# Surrogate-model predictions for possibly hypothetical materials (not simulated directly)

ML-DFT (r2SCAN) run on CuInV2 (Cmmm) finished: interband ε2 (3 eV) = 21